Estimates, from a fitted model

Each compound, then its ML-estimated highest phonon frequency [cm-1]
terbium platinum oxide Tb₂Pt₂O₇: 682
N₀.₃₈₂₅Ti₀.₃₈₂₅B₂: 1043
Ti2Fe2O7: 748
copper nickel tungsten oxide Cu₂NiWO₆ (No. 14): 837
beryllium niobium fluoride Be₃NbF₁₁: 931
P₀.₉₅As₀.₀₅F₅: 1067
copper vanadium oxide CuVO₂: 721
cesium vanadium selenide Cs₃VSe₄: 366
lithium cobalt indium oxide LiCo₁.₂In₀.₈O₄: 690
As12 Ce1 Nb9 Ru7: 323
Ba4Ru3O10: 670
Cu2SeS4: 447
Tb2Sc2V2Ni4S15: 399
Br3 Co1 O9 (No. 173): 924
potassium ruthenium iodide K₂RuI₆: 201
Rb₂Se₀.₉Te₀.₁Cl₆: 317
Cs2 Fe1 Li1 N6 Zr6: 626
AlVO₄ (aluminum vanadate) (No. 141): 987
Mn3Ge2Te6: 270
TaC₀.₈₉₆₄Si₀.₀₉₉₆ (No. 225): 712
CaTi2Ga2: 259
SrMg2Nb2O8: 890
B4 Bi3 Gd1 O12: 1272
lanthanum iron nickel oxide LaFe₀.₇₇Ni₀.₂₃O₃: 668